Machine-learning estimates for materials that may not exist:

Task: estimate the ML-r2SCAN result for the (10-10) surface of TaWNi2 (P-6m2).
Answer: surface energy σ 2.7 J m-2

Task: estimate the ML-r2SCAN+rVV10 result for a (021)-oriented surface of monoclinic Rb3GdCl6 (C2).
Answer: surface energy σ 0.2 J m-2

Q: What does ML-r2SCAN give for a (12-32)-oriented surface of rhombohedral ThSc2 (R-3m)?
A: The surface energy σ is 1.2 J m-2.

Task: estimate the ML-r2SCAN result for a (100)-oriented surface of monoclinic K8In2O7 (P2_1/c).
Answer: surface energy σ 0.4 J m-2